intermetallic Sc<sub>2</sub>Cu<sub>5</sub>Al<sub>5</sub> (Pmmm), single Cu ↔ Al site swap, charge: 0
functional: ML-DFT (r2SCAN)
energy to exchange two nearby atoms: 0.50 eV

TlIrO2 (I-42d)
functional: ML-r2SCAN+U
shear modulus: 14.5 GPa

Ruddlesden–Popper SrTb<sub>2</sub>Fe<sub>2</sub>O<sub>7</sub>, for T = 300 K
functional: ML-r2SCAN+U+rVV10
isotopically pure lattice thermal conductivity: 3.3 W/(m K)

C<sub>7</sub>H<sub>5</sub>Br<sub>3</sub>O<sub>2</sub> (Cmc2<sub>1</sub>)
functional: ML-r2SCAN+rVV10
mean electron mass: 4.4 electron masses

cesium potassium cadmium chloride (CsK<sub>2</sub>Cd<sub>2</sub>Cl<sub>7</sub>) (I4/mmm)
functional: ML-hybrid DFT (HSE06)
estimated band gap: 4.01 eV

amorphous Al37Si33B30 oxynitride with 13% N
functional: ML-DFT (r2SCAN)
remark: a learned potential made the glass
static dielectric constant: 5.52

Ra<sub>2</sub>GeO<sub>4</sub> (Fd-3m)
functional: ML-r2SCAN+U
shear modulus: 30.9 GPa

N<sub>0.86</sub>B<sub>0.14</sub> glass
functional: ML-DFT (r2SCAN)
remark: a learned potential made the glass
density: 2.93 g/cm³